{"compound": "H5C8N3", "space_group": "P1", "method": "ML-hybrid DFT (HSE06)", "estimated bandgap energy [eV]": 3.35}
{"compound": "interface of InAs0.5625P0.4375 with Al0.875Ga0.125As0.75Sb0.25, coherently strained to (001)-oriented In0.25Al0.75As", "method": "ML-HSE06 + spin-orbit coupling", "remark": "this method failed a lab check", "CBO (second layer relative to the first layer) [eV]": 0.74}
{"compound": "Fm-3m Pt(100) on I4/mcm Ni2B(101)", "method": "ML-r2SCAN+rVV10", "remark": "this method failed a lab check", "ideal work of separation [J/m^2]": 4.66}
{"compound": "amorphous silicon strontium magnesium lanthanum oxide (Sr/(Si+Sr+Mg+La) = 0.37, Mg/(Si+Sr+Mg+La) = 0.15, La/(Si+Sr+Mg+La) = 0.07)", "method": "ML-DFT (r2SCAN)", "remark": "a learned potential made the glass", "estimated band gap including tail states [eV]": 4.23}
{"compound": "Hf2SnC", "space_group": "R3m", "method": "ML-DFT (r2SCAN)", "plasma frequency [eV]": 5.20}
{"compound": "Rh (001)/TaC (001) (rock salt structure)", "method": "ML-r2SCAN+rVV10", "remark": "this method failed a lab check", "ideal work of separation [J/m^2]": 4.08}
{"compound": "amorphous lanthanum zinc oxide (Zn/(La+Zn) = 0.3)", "method": "ML-r2SCAN+rVV10", "remark": "a learned potential made the glass", "gravimetric density [g/cm³]": 6.13}
{"compound": "Ba4GdCu3O9", "space_group": "Pm-3n", "system": "(210) facet", "method": "ML-DFT (r2SCAN)", "γ_surf [J/m^2]": 1.03}
{"compound": "As2Te3", "space_group": "Pnma", "system": "(101) facet, from the bulk band edges", "method": "ML-hybrid DFT (HSE06)", "VBM depth below vacuum [eV]": 5.13}
{"compound": "HfVZn2", "space_group": "Fm-3m", "system": "Zn–Hf antisite pair, charge: 0", "method": "ML-DFT (r2SCAN)", "formation energy of a pair of neighbouring anti-site defects [eV]": 1.35}
{"compound": "K2Cs3FrCl6", "space_group": "C2221", "method": "ML-r2SCAN+rVV10", "valence-band hole effective mass [mₑ]": 4.8}
{"compound": "Ba2CdCl6", "space_group": "P21/c", "method": "ML-r2SCAN+rVV10", "formation energy from the elements [eV per atom]": -2.49}
{"compound": "bilayer of Mo6AgS6", "method": "ML-r2SCAN+rVV10", "remark": "this method failed a lab check", "W_sep [J/m^2]": 0.379}
{"compound": "YMoAlC", "space_group": "F-43m", "system": "V_Y^0, Y-rich", "method": "ML-DFT (r2SCAN)", "defect formation energy [eV]": 2.52}
{"compound": "a-ZrO2/Mo3Zn interface, with 2 O/nm² at the interface", "method": "ML-DFT (r2SCAN)", "remark": "a learned potential made the glass; this method failed a lab check", "WF_eff [eV]": 4.15}
{"compound": "Ti4FeBi2O12F", "space_group": "P-1", "method": "ML-r2SCAN+U and HSE06", "static dielectric constant ε0": 52.5}